Calculated results with some random noise added

{"compound": "monoclinic ZrO2", "space_group": "P21/c", "system": "nearest-neighbor pair of a missing Zr atom and Ti substituting for Zr", "method": "approximate HSE06", "remark": "some electrons of Ti_Zr–v_Zr(-5) may be the host's own; Ti_Zr–v_Zr(-5) may not be converged; Ti_Zr–v_Zr can rearrange into a lower defect; v_Zr can rearrange into a lower defect", "binding energy (Fermi level at the conduction band's bottom) [eV]": -0.83}
{"compound": "zinc-blende BAs", "system": "complex of substitutional silicon on the arsenic sublattice and an arsenic vacancy", "method": "approximate HSE06", "remark": "Si_As–v_As(0) can rearrange into a lower defect; v_As(0) can rearrange into a lower defect", "neutral binding energy [eV]": 1.4}
{"compound": "zincite (ZnO)", "system": "Mg on Zn's site next to a vacancy of O", "method": "approximate HSE06", "binding energy for all-neutral constituents [eV]": -1.02}
{"compound": "c-Si", "system": "B_Si-V_Si pair", "method": "approximate HSE06", "binding energy for E_F pinned at the valence band's top [eV]": 0.82}
{"compound": "2H-WSe2", "space_group": "P63/mmc", "system": "empty W lattice site in the first coordination shell of a single Ta atom replacing W", "method": "approximate HSE06", "binding energy in the neutral charge state [eV]": 0.81}
{"compound": "wurtzite GaN", "system": "S on N's site next to Zn on Ga's site", "method": "approximate HSE06", "binding energy with the Fermi level at the conduction band's bottom [eV]": 0.83}
{"compound": "β-Si3N4", "system": "titanium atom occupying a silicon site beside boron substituting for silicon", "method": "approximate HSE06", "stabilization energy of the pair in B_Si(-1) + Ti_Si(-1) → B_Si–Ti_Si(-2) [eV]": -0.88}
{"compound": "β-Ga2O3", "space_group": "C2/m", "system": "single Mg atom replacing Ga paired with S on the O sublattice at nearest-neighbour distance", "method": "approximate HSE06", "remark": "Mg_Ga–S_O(+5) has rearranged away from the named sites; Mg_Ga–S_O(+5) may not be converged; S_O(+4) may not be converged; the host may rearrange around S_O(+4)", "energy gain upon Mg_Ga(+1) + S_O(+4) → Mg_Ga–S_O(+5) [eV]": 3.6}
{"compound": "α-quartz SiO2", "space_group": "P3221", "system": "Ge on Si's site next to interstitial F", "method": "approximate HSE06", "remark": "Ge_Si–F_i can rearrange into a lower defect; F_i can rearrange into a lower defect", "binding energy (attraction positive) for Ge_Si(0) + F_i(0) → Ge_Si–F_i(0) [eV]": 0.1}
{"compound": "bixbyite Y2O3", "system": "F_O-F_O complex", "method": "approximate HSE06", "binding energy associated with F_O(+1) + F_O(+1) → F_O–F_O(+2) [eV]": 0.04}
{"compound": "polar orthorhombic HfO2", "system": "substitutional Mg on the Hf site in the first coordination shell of Mg occupying one Hf site", "method": "approximate HSE06", "remark": "the host may rearrange around Mg_Hf–Mg_Hf(0); the host may rearrange around Mg_Hf(0)", "energy released by the reaction Mg_Hf(0) + Mg_Hf(0) → Mg_Hf–Mg_Hf(0) [eV]": 0.97}
{"compound": "Hf0.5Zr0.5O2 in hafnia's polar orthorhombic form, with Hf and Zr in alternate (001) planes", "system": "La_Zr substitutional defect next to substitutional Si on the Hf site", "method": "approximate HSE06", "binding energy, neutral complex from neutral partners [eV]": 1.49}
{"compound": "rhombohedral LaAlO3", "space_group": "R-3c", "system": "F on O's site next to a vacancy of Al", "method": "approximate HSE06", "remark": "the host may rearrange around F_O–v_Al(+2); the host may rearrange around v_Al(+1)", "pair binding energy (F_O(+1) + v_Al(+1) → F_O–v_Al(+2)) [eV]": 0.85}
{"compound": "diamond (C)", "system": "Mg substituting for C adjacent to substitutional O on the C site", "method": "approximate HSE06", "binding energy, neutral complex from neutral partners [eV]": 6.12}
{"compound": "bulk 2H-MoS2", "system": "Cl on the S site next to a H atom at an interstitial site", "method": "approximate HSE06", "complex binding energy, Cl_S(+1) + H_i(+1) → Cl_S–H_i(+2) [eV]": -0.11}
{"compound": "θ-Al2O3", "system": "vacant aluminum site beside hafnium in place of one aluminum atom", "method": "approximate HSE06", "pair binding energy (Hf_Al(+1) + v_Al(-1) → Hf_Al–v_Al(0)) [eV]": 0.19}
{"compound": "hexagonal La2O3", "space_group": "P-3m1", "system": "nearest-neighbour configuration of a single Hf atom replacing La and N occupying one O site", "method": "approximate HSE06", "remark": "a level of Hf_La(0) may be missing", "neutral-state association energy [eV]": 3.16}
{"compound": "4H-silicon carbide", "system": "H interstitial paired with Si-site vanadium", "method": "approximate HSE06", "E_b (positive = bound) for (vanadium(Si)–H(i))^2+ formed from vanadium(Si)^+ + H(i)^+ [eV]": 0.53}
{"compound": "zircon-type HfSiO4", "system": "first-neighbour pair formed by F at a site normally held by O and La on the Hf sublattice", "method": "approximate HSE06", "remark": "the host may rearrange around F_O–La_Hf(-2); the host may rearrange around F_O(-1)", "reaction energy gain for F_O(-1) + La_Hf(-1) → F_O–La_Hf(-2) [eV]": 0.01}
{"compound": "zinc-blende ZnS", "space_group": "F-43m", "system": "empty S lattice site next to the Na_Zn substitutional defect", "method": "approximate HSE06", "defect-pair binding energy for Na_Zn(-1) + v_S(+2) → Na_Zn–v_S(+1) [eV]": 1.08}
{"compound": "zinc-blende GaAs", "space_group": "F-43m", "system": "complex of a single Te atom replacing As and Te substituting for As at nearest-neighbour separation", "method": "approximate HSE06", "binding energy (positive if they attract) (between neutral defects) [eV]": 0.13}
{"compound": "zircon (ZrSiO4)", "system": "V_O defect next to H at an interstitial site", "method": "approximate HSE06", "remark": "the atom fills the vacancy", "binding energy associated with v_O(0) + H_i(+1) → v_O–H_i(+1) [eV]": 2.52}
{"compound": "orthorhombic Si2N2O", "system": "N on the O sublattice adjacent to one B atom in place of a host Si atom", "method": "approximate HSE06", "binding energy (positive if they attract) (B_Si(-1) + N_O(-1) → B_Si–N_O(-2)) [eV]": -1.34}
{"compound": "wurtzite BeO", "system": "complex of lithium at a beryllium site and a hydrogen atom at an interstitial site", "method": "approximate HSE06", "binding energy (positive if they attract) (Li_Be(-1) + H_i(-1) → Li_Be–H_i(-2)) [eV]": -0.33}